- Cs₄U₃W₃O₂₀ (P1): ML-DFT (r2SCAN) longitudinal elastic wave velocity (vl) 3.29 km s⁻¹
- Ba₂Ag₃In₄Sn (P-4m2): ML-DFT (r2SCAN) longitudinal elastic wave velocity (vl) 3.16 km s⁻¹